* orthorhombic C1 La8 S2 Ti1 Zr1 in Amm2, orthorhombic: ML-HSE06 hybrid DFT predicted E_g 0.00 eV
* orthorhombic As1 Ge1 Mg1 P1 in I2_12_12_1, orthorhombic: ML-GW (G0W0 from r2SCAN) predicted E_g 2.15 eV
* hexagonal Ba1 N2 Pd2 in P6_3/mmc, hexagonal: ML-HSE06 hybrid DFT predicted E_g 0.00 eV
* rhombohedral Au2 Br6 Te1 in R-3, rhombohedral: ML-HSE06 hybrid DFT predicted E_g 2.31 eV
* Cs6Ga2YTe4F23 in P-1: ML-HSE06 hybrid DFT predicted E_g 2.48 eV
* monoclinic Al1 B3 N4 in Pm, monoclinic: an ML model of an optimally tuned hybrid with spin-orbit coupling predicted E_g 6.31 eV
* tetragonal Br2 F8 Sr1 in I-4, tetragonal: ML-HSE06 hybrid DFT predicted E_g 5.23 eV
* NH4SnCl3 in Pnma: ML-HSE06 hybrid DFT predicted E_g 3.86 eV
* monoclinic Ag1 Al1 Te3 Zn1 in Cc, monoclinic: an ML model of an optimally tuned hybrid with spin-orbit coupling predicted E_g 2.10 eV
* CeNi2F8 in C2/m: ML-HSE06 hybrid DFT predicted E_g 2.75 eV
* orthorhombic Cl5 K2 Pu1 in Pnma, orthorhombic: ML-HSE06 hybrid DFT predicted E_g 3.47 eV
* monoclinic Dy3 N1 Po3 in P2_1/c, monoclinic: ML-HSE06 hybrid DFT (remark: 4f levels left out) predicted E_g 1.38 eV
* rhombohedral Cr2 Cu3 Fr6 H18 Na3 in R3, rhombohedral: ML-HSE06 hybrid DFT predicted E_g 2.47 eV
* orthorhombic Ge5 Mg2 Mn16 Rh2 in Cmcm, orthorhombic: ML-HSE06 hybrid DFT predicted E_g 0.00 eV
* triclinic Te12 Ti7 in P-1, triclinic: ML-HSE06 with spin-orbit coupling predicted E_g 0.00 eV
* cubic Mg1 O4 Rh2 in Fd-3m, cubic: ML-GW (G0W0 from r2SCAN) predicted E_g 2.70 eV
* filled β-manganese Mo3Co2N: ML-HSE06 hybrid DFT predicted E_g 0.00 eV
* rhombohedral Ag1 Nb1 O5 Ti1 in R-3m, rhombohedral: ML-HSE06 hybrid DFT predicted E_g 3.26 eV
* monoclinic Ge2 O2 Se1 in Cc, monoclinic: ML-HSE06 hybrid DFT predicted E_g 2.68 eV
* trigonal Ag1 F6 K1 W1 in P-3, trigonal: ML-HSE06 hybrid DFT predicted E_g 2.38 eV
* rhombohedral B6 Be1 O13 Zn3 in R3m, rhombohedral: ML-HSE06 hybrid DFT predicted E_g 6.38 eV
* triclinic Ge3 O8 Ti1 in P-1, triclinic: ML-evGW0 predicted E_g 4.73 eV
* triclinic As5 K2 Li1 Si4 Te2 in P-1, triclinic: ML-HSE06 with spin-orbit coupling predicted E_g 1.66 eV
* trigonal Ca6 Cl2 I1 N3 in P-3m1, trigonal: ML-HSE06 hybrid DFT predicted E_g 3.27 eV
* triclinic Al9 Ba1 Ca2 Cs1 Mg7 N16 in P1, triclinic: ML-DD-r2SCANH with spin-orbit coupling predicted E_g 4.53 eV
* monoclinic C9H9F3N2O3Se in P2_1, monoclinic: ML-HSE06 hybrid DFT predicted E_g 4.76 eV
* BeH9Pt7 in P42212: ML-HSE06 hybrid DFT predicted E_g 0.00 eV
* triclinic As1 K4 Mo2 O18 Sb3 in P1, triclinic: ML-HSE06 hybrid DFT predicted E_g 4.07 eV
* BaCo2SbF8 in P-1: ML-HSE06 hybrid DFT predicted E_g 0.04 eV
* triclinic In17 Mo2 O36 Ru1 Sb1 in P1, triclinic: ML-HSE06 hybrid DFT predicted E_g 1.97 eV
* monoclinic K1 La2 Nb1 O6 in P2_1/c, monoclinic: ML-HSE06 hybrid DFT predicted E_g 5.14 eV
* tetragonal ZnGa2Se4 (zinc gallium selenide) in I-42m, tetragonal: ML-DD-RSH-CAM with spin-orbit coupling predicted E_g 2.50 eV